Crystal & Symmetry & Case & Functional & Remark & Midgap formation energy [eV] \\
\hline
WB$_{26}$N$_{27}$ & Cm & silver interstitial, at the allowed chemical potentials that minimize its formation energy & ML-r²SCAN with HSE06 band edges & further charges may be stable & 4.19 \\
GaAl2Sb3 & Cc & Mg on Ga's site, in the growth that favours it most & ML-r²SCAN+rVV10 with HSE06 band edges & further charges may be stable & 0.16 \\